Estimates for ideal, clean interfaces

{"formula": "Ti3Ge (110) (I-4)/La (0001) (P63/mmc) junction", "xc": "estimated r2SCAN+rVV10", "work of separation W_sep [J m⁻²]": 2.47}
{"formula": "BaPd (010) (Cmcm)/NdZn (110) (Pm-3m) junction", "xc": "estimated r2SCAN+rVV10", "work of separation W_sep [J m⁻²]": 1.12}
{"formula": "Co2MnSn (100) (Fm-3m)/ZrCoBi (100) (F-43m) junction", "xc": "estimated r2SCAN+rVV10", "remark": "this method failed a lab check: work of separation", "work of separation W_sep [J m⁻²]": 3.5}
{"formula": "InGaAs2 (001) (P-4m2) [zincblende (100)]/AuBr (001) (P42/ncm) junction", "xc": "estimated r2SCAN+rVV10", "work of separation W_sep [J m⁻²]": 0.34}
{"formula": "CoAl2O4 (100) (Fd-3m)/Zn3P2 (001) (P42/nmc) junction", "xc": "estimated r2SCAN+rVV10", "work of separation W_sep [J m⁻²]": 1.26}
{"formula": "ScSe (100) (Fm-3m)/Pb (110) (Fm-3m) junction", "xc": "estimated r2SCAN+rVV10", "work of separation W_sep [J m⁻²]": 0.59}
{"formula": "Cu3Sn (100) (Pmmn)/CuAlO2 (11-20) (R-3m) junction", "xc": "estimated r2SCAN+rVV10", "remark": "this method failed a lab check: work of separation", "work of separation W_sep [J m⁻²]": 1.07}
{"formula": "I41/amd MoB(001) on Fm-3m TiC(100)", "xc": "estimated r2SCAN+rVV10", "work of separation W_sep [J m⁻²]": 4.4}